Properties predicted by machine learning for real and hypothetical materials (not simulated directly)

Formula & Symmetry & Method & Remark & Highest optical phonon frequency at Γ [cm-1] \\
\hline
O12 P3 V1 Zr1 & R3c, #161 & ML-r²SCANh & without LO-TO splitting & 1281 \\
KMgAlP2 & I-4 & ML-r2SCAN & without LO-TO splitting & 418 \\
Al1 Ga4 Li8 P1 & Imma, #74 & ML-r2SCAN & without LO-TO splitting & 458 \\
ZnSn(BiO3)2 & R-3 & ML-r2SCAN & without LO-TO splitting & 627 \\
Ag1 Sc1 Si1 Zn1 & R3m, #160 & ML-r2SCAN & without LO-TO splitting & 328 \\
Al1 S4 Ti1 Zn2 & I-4, #82 & ML-r2SCAN & without LO-TO splitting & 409 \\
Cu3 Mo1 O6 & P-1, #2 & ML-HSE06 & without LO-TO splitting & 883 \\
Hf1 S4 Sn1 & C2/m, #12 & ML-r²SCAN+rVV10 & without LO-TO splitting & 339 \\